Estimated by a model fitted to DFT

ML-r²SCAN+rVV10 predicts that I41md NbP(101) on R-3m RbLuO2(10-14) (remark: this method failed a lab check: work of separation) has an ideal work of separation (W_sep) of 0.7 J/m2. ML-r²SCAN+rVV10 gives the TiIr3(100)/Er(10-10) interface an ideal work of separation (W_sep) of 4.8 J/m2. ML-r²SCAN+rVV10 gives the Ru5Si3(010)/RbLuSe2(0001) interface (remark: this method failed a lab check: work of separation) an ideal work of separation (W_sep) of 0.5 J/m2. ML-r²SCAN+rVV10 gives the Co2MnGa(110)/Ir2P(110) interface an ideal work of separation (W_sep) of 4.5 J/m2.